Within ML-r²SCAN, WRuRhPt [Pmmm] is found to have a bulk modulus B of 320 GPa.
Within ML-r²SCAN, Pt$_2$Y$_7$S$_2$ [Imm2] is found to have a bulk modulus B of 74 GPa.